Output of a DFT surrogate for real and hypothetical materials (not simulated directly).

At the ML-DFT-HSE06 level, P4Se5 [Pna21, No. 33] (remark: without LO-TO splitting) shows a top optical phonon of 474 cm⁻¹.
According to ML-DFT-r2SCAN, Mg3Ga2As4 [C2/c, No. 15] (remark: without LO-TO splitting) has a top optical phonon of 298 cm⁻¹.
At the ML-DFT-r2SCAN level, BaAu2VPdS3 [P1, No. 1] (remark: without LO-TO splitting) shows a top optical phonon of 409 cm⁻¹.
According to ML-r2SCAN+rVV10, hafnium oxydifluoride (HfOF2) [Pca21, No. 29] (remark: without LO-TO splitting) has a top optical phonon of 761 cm⁻¹.